The ML-estimated energy of formation of MgP2 at room temperature is -0.57 eV/atom.

The ML-estimated energy of formation of Co2SnAl at room temperature is -0.31 eV/atom.

The ML-estimated energy of formation of AlNiF5 at room temperature is -3.21 eV/atom.